Estimates for ideal, clean interfaces

cubic LaH₂(111) on top of trigonal SrZn₂P₂(0001) by estimated r²SCAN+rVV10 (remark: this method failed a lab check: work of separation) -> work of separation 1.8 J/m²
tetragonal MgF₂(110) on top of β-Zr₂N₂S(0001) by estimated r²SCAN+rVV10 -> work of separation 0.7 J/m²
CsCl-type NdZn(111) on top of trigonal HfTe₂(0001) by estimated r²SCAN+rVV10 -> work of separation 1.5 J/m²
cubic La(111) on top of fcc Co(110) by estimated r²SCAN+rVV10 -> work of separation 3.7 J/m²
hexagonal Ru(101̄1) on top of tetragonal HfO₂(001) by estimated r²SCAN+rVV10 (remark: this method failed a lab check: work of separation) -> work of separation 1.7 J/m²
P-421c Pd4S(100) on Pnnm Pd2B(101) by estimated r²SCAN+rVV10 -> work of separation 3.8 J/m²
P4/nmm BiOI(001) on Pnnm In4Se3(100) by estimated r²SCAN+rVV10 -> work of separation 0.3 J/m²
orthorhombic Pd₃B(010) on top of cubic LaPt₂(111) by estimated r²SCAN+rVV10 -> work of separation 3.4 J/m²
cubic ZrIr₃(100) on top of perovskite NdScO₃(101) by estimated r²SCAN+rVV10 (remark: this method failed a lab check: work of separation) -> work of separation 2.5 J/m²
Fm-3m TaN(100) on Pm-3m TiRe(100) by estimated r²SCAN+rVV10 -> work of separation 7 J/m²
hexagonal La₁₀Si₈O₃(101̄0) on top of orthorhombic FeSe₂(001) by estimated r²SCAN+rVV10 (remark: this method failed a lab check: work of separation) -> work of separation 1.9 J/m²
P63/mmc Er(0001) on Cmcm InBr(010) by estimated r²SCAN+rVV10 (remark: this method failed a lab check: work of separation) -> work of separation 1.8 J/m²